Surrogate-model predictions

estimated r2SCAN+rVV10 predicts that cubic Cu(110) grown on cubic ScAl₃(110) has an interfacial work of separation of 3.04 J/m².

estimated r2SCAN+rVV10 gives orthorhombic BaPd(010) grown on cubic InP(110) (remark: this method failed a lab check: work of separation) an interfacial work of separation of 1.13 J/m².

estimated r2SCAN+rVV10 gives cubic Ni₃Ge(111) grown on hexagonal Pr(0001) an interfacial work of separation of 2.97 J/m².

estimated r2SCAN+rVV10 gives orthorhombic Cu₃Al(100) grown on orthorhombic TiB(001) an interfacial work of separation of 3.51 J/m².

estimated r2SCAN+rVV10 predicts that orthorhombic Cu₃Sn(100) grown on orthorhombic ZnO₂H₂(010) (remark: this method failed a lab check: work of separation) has an interfacial work of separation of 1.13 J/m².

estimated r2SCAN+rVV10 gives cubic TbAs(100) grown on orthorhombic PbZrO₃(001) (remark: this method failed a lab check: work of separation) an interfacial work of separation of 1.7 J/m².

estimated r2SCAN+rVV10 gives TiSi₂(111) (Fddd) grown on tetragonal NbTe₄(100) an interfacial work of separation of 0.65 J/m².

estimated r2SCAN+rVV10 gives orthorhombic SrNbO₃(100) grown on cubic Ir(100) an interfacial work of separation of 3.76 J/m².

estimated r2SCAN+rVV10 gives P-3m1 MgCl2(0001) on Fm-3m PbF2(111) an interfacial work of separation of 0.23 J/m².

estimated r2SCAN+rVV10 gives PdSi(111) (MnP type) with a Rh(111) overlayer (remark: this method has passed no lab check, and failed one on pairs that react) an interfacial work of separation of 3.97 J/m².

estimated r2SCAN+rVV10 gives cubic NdZn(111) grown on hexagonal MgMoN₂(0001) (remark: this method failed a lab check: work of separation) an interfacial work of separation of 2.55 J/m².

estimated r2SCAN+rVV10 predicts that orthorhombic YGe(010) grown on cubic RuSi(110) (remark: this method failed a lab check: work of separation) has an interfacial work of separation of 2.7 J/m².

estimated r2SCAN+rVV10 predicts that orthorhombic CaTi₂O₄(010) grown on tetragonal Ti₅Se₄(100) has an interfacial work of separation of 1.01 J/m².

estimated r2SCAN+rVV10 gives rhombohedral RbLuS₂(0001) grown on rhombohedral RbHoS₂(11-20) an interfacial work of separation of 0.28 J/m².

estimated r2SCAN+rVV10 predicts that I41md NbP(101) on Fm-3m Pt(111) has an interfacial work of separation of 4.23 J/m².

estimated r2SCAN+rVV10 gives Fm-3m LaBi(100) on Fm-3m PtSn2(110) an interfacial work of separation of 1.14 J/m².